# Approximate values from a learned model

Calculations on a (001)-oriented surface of ordered ZnGeSb1.5P0.5 in C2, No. 5 (from the bulk band edges) with ML-r2SCAN+rVV10 yield an ionization potential of 4.37 eV.
Calculations on a (101)-oriented surface of SbVF6 in P-1, No. 2 (from the bulk band edges) with ML-r2SCAN+U yield an ionization potential of 6.38 eV.
With ML-hybrid DFT (HSE06), we obtain for the (100) surface of Rb2BeH4 in Pnma (from the bulk band edges) an ionization potential of 5.23 eV.
Calculations on a (0001)-oriented surface of RbPrTe2 (rubidium praseodymium telluride) in R-3m, No. 166 (from the bulk band edges) with ML-hybrid DFT (HSE06) (remark: 4f levels left out) yield an ionization potential of 2.11 eV.
With ML-hybrid DFT (HSE06), we obtain for a (2-1-13)-oriented surface of Zn2TiO4 (zinc titanium oxide) in R-3, No. 148 (from the bulk band edges) an ionization potential of 8.28 eV.
With ML-r2SCAN+rVV10, we obtain for the (011) surface of C8H24Br2N4 in P21/c (from the bulk band edges) an ionization potential of 6.09 eV.
Calculations on a (10-11)-oriented surface of Ba4RuO6 (barium ruthenium oxide) in R-3c, No. 167 (from the bulk band edges) with ML-DFT (r2SCAN) yield an ionization potential of 2.06 eV.
With ML-r2SCAN+U, we obtain for a (010)-oriented surface of RbMn3O6 (rubidium manganese oxide) in C2/m, No. 12 (from the bulk band edges) an ionization potential of 5.12 eV.
Calculations on a (010)-oriented surface of AlO (aluminum oxide) in Imm2, No. 44 (from the bulk band edges) with ML-DFT (r2SCAN) yield an ionization potential of 6.32 eV.
Calculations on a (103)-oriented surface of Sr2LaCu2VO8 in P4/mmm, No. 123 (from the bulk band edges) with ML-DFT (r2SCAN) yield an ionization potential of 5.26 eV.
Calculations on a (001)-oriented surface of Cr2GeO4 in Fddd, No. 70 (from the bulk band edges) with ML-hybrid DFT (HSE06) yield an ionization potential of 6.16 eV.
With ML-hybrid DFT (HSE06), we obtain for a (11-1)-oriented surface of Cr2O2(O2) in C2/m, No. 12 (from the bulk band edges) an ionization potential of 7.86 eV.
Calculations on a (010)-oriented surface of K2PdSb2 (potassium palladium antimonide) in Cmcm, No. 63 (from the bulk band edges) with ML-hybrid DFT (HSE06) yield an ionization potential of 2.92 eV.
With ML-hybrid DFT (HSE06), we obtain for a (11-20)-oriented surface of K2ThF6 (potassium thorium fluoride) in P-62m, No. 189 (from the bulk band edges) an ionization potential of 9.57 eV.
Calculations on the (110) surface of SrSnF6 in Fm-3m (from the bulk band edges) with ML-hybrid DFT (HSE06) yield an ionization potential of 11.34 eV.
With ML-DFT (r2SCAN), we obtain for a (100)-oriented surface of Na2LiAlP2 (sodium lithium aluminum phosphide) in Cmce, No. 64 (from the bulk band edges) an ionization potential of 3.11 eV.
With ML-DFT (r2SCAN), we obtain for the (116) surface of Ba3Mn2Fe2O5S2 in I4/mmm (from the bulk band edges) an ionization potential of 3.10 eV.
With ML-hybrid DFT (HSE06), we obtain for a (10-10)-oriented surface of AgFeO2 (silver iron oxide) in P6_3/mmc, No. 194 (from the bulk band edges) an ionization potential of 6.35 eV.
Calculations on a (114)-oriented surface of ordered Mg3ZnIn2Te5.5Se1.5 in I-4m2, No. 119 (from the bulk band edges) with ML-r2SCAN+rVV10 yield an ionization potential of 5.73 eV.
With ML-r2SCAN+rVV10, we obtain for a (0001)-oriented surface of Gd2H2I3Cl in P3m1, No. 156 (from the bulk band edges) an ionization potential of 6.32 eV.
With ML-DFT (r2SCAN), we obtain for the (121) surface of Rb2LiTiSb2 in Ibam (from the bulk band edges) an ionization potential of 2.82 eV.
With ML-DFT (r2SCAN), we obtain for a (100)-oriented surface of Ba2NdTaO6 (barium neodymium tantalum oxide) in Fm-3m, No. 225 (from the bulk band edges) (remark: 4f levels left out) an ionization potential of 4.58 eV.
With ML-hybrid DFT (HSE06), we obtain for a (11-1)-oriented surface of CsCrH2F6 in C2/c, No. 15 (from the bulk band edges) an ionization potential of 8.45 eV.
With ML-hybrid DFT (HSE06), we obtain for a (010)-oriented surface of CaCrO4 (calcium chromium oxide) in Pnma, No. 62 (from the bulk band edges) an ionization potential of 8.76 eV.